YTh2Ni4N4 (yttrium thorium nickel nitride) in Pm was studied in ML-HSE06, where its estimated bandgap energy equals 0.00 eV.
BaHf(GdO3)2 in R-3c was studied in ML-PBE0, where its estimated bandgap energy equals 6.12 eV.
Within ML-HSE06, ZnBe2Se3 in P42/mmc is found to have an estimated bandgap energy of 3.19 eV.
AgScHgSe3 (silver scandium mercury selenide) in Cmcm was studied in ML-HSE06, where its estimated bandgap energy equals 1.33 eV.